- Ge23.9In8.8Ga2.5O64.8 glass: ML-r2SCAN with HSE06's shift (remark: a learned potential made the glass; this method failed a lab check) RI at 633 nm 1.824
- Ca3LaRh2 (space group C2/m): ML-r2SCAN meta-GGA absorptive part ε_2 of the interband dielectric function averaged from 800 to 2500 nm 31.7
- Na3SiAs2 (space group R32): ML-r2SCAN meta-GGA maximum phonon wavenumber 471 1/cm
- Fm-3m Cu (111) deposited on P63/mmc K3As (0001), lattice match 2: ML-r2SCAN+rVV10 interfacial dipole 3.11 eV
- Sr3Pd4Sn4 intermetallic (space group C2/m): ML-r2SCAN meta-GGA L* (CIELAB colour) 78.7
- Ti4NiZn intermetallic (space group P4/mmm): ML-r2SCAN meta-GGA maximum phonon wavenumber 322 1/cm
- francium rubidium aluminum chloride (Fr2RbAlCl6) (space group Fm-3m): ML-r2SCAN+rVV10 shifted to the HSE06 gap direct absorption edge (α = 1 μm⁻¹) 6.46 eV
- LaTiCoPbS5 (space group Pm): ML-r2SCAN+rVV10 and HSE06 longitudinal piezoelectric e constant maximised over direction 1.21 C/m2
- P-43n Ag3PO4 (110)/Pbcn CaB2O4 (101) junction: ML-r2SCAN+rVV10 with HSE06 band edges conduction-band offset (Ag3PO4 minus CaB2O4) -3.73 eV
- LaGa5Cu3Sn3 (space group C2/m): ML-r2SCAN meta-GGA σ_abs/V for a small spherical nanoparticle in water at λ = 700–1350 nm 2.58 μm²/μm³
- barium lanthanum indium silicide (BaLaIn4Si2) (space group P-6m2): ML-r2SCAN meta-GGA width of the hyperbolic region 0.000 eV
- Ca6Sb2AsP (space group P21/c), P-site vacancy, in the growth that favours it most: ML-r2SCAN+rVV10 with HSE06 band edges (remark: further charges may be stable) defect formation energy at the valence band maximum (q = +2) -0.02 eV
- LaSc6FeGe2C2 (space group P-3m1): ML-r2SCAN meta-GGA d ln μ/d ln V of the magnetic moment μ 0.93
- magnesium gallium arsenide (Mg3Ga6As8) (space group P-42m), As-site vacancy, in the growth that favours it most: ML-r2SCAN with HSE06 band edges (remark: further charges may be stable) defect formation energy at the valence band maximum (q = +2) 1.89 eV
- NbPd2Au intermetallic (space group Pm): ML-r2SCAN meta-GGA L* (CIELAB colour) 79.7
- hafnium platinum oxide (HfPtO3) (space group R-3): ML-r2SCAN+rVV10 heat capacity per unit mass at constant volume and 298 K 0.230 J g⁻¹ K⁻¹
- SrLi6CaCu10Ni (space group P4/mmm): ML-r2SCAN+rVV10 ρλ figure of merit along the worst transport axis 21.9 ×10⁻¹⁶ Ω m²
- SnSc2(CO3)4 (space group P-1): ML-r2SCAN meta-GGA lattice contribution to the permittivity ε_latt 11.8
- NaZnP2O6 (space group Fdd2): ML-HSE06 hybrid DFT estimated min. direct gap 5.45 eV
- LuNiPb intermetallic (space group P-62m): ML-r2SCAN meta-GGA stiffness coefficient c13 79 GPa
- NiN2O6 (space group P2/m): ML-r2SCAN+rVV10 shifted to the HSE06 gap ideal solar cell efficiency for a 0.5 μm thick absorber with direct absorption only 0.0 %
- sodium lanthanum chromium oxide (NaLaCr2O8) (space group I-4m2): ML-r2SCAN shifted to the HSE06 gap real part of the complex refractive index at 589 nm 2.12
- Ti3CSbN (space group P-3m1): ML-r2SCAN meta-GGA mean sound speed 4.14 km/s
- La2Ga3Cu5 (space group P-4m2): ML-r2SCAN meta-GGA lowest plasmon energy 13.0 eV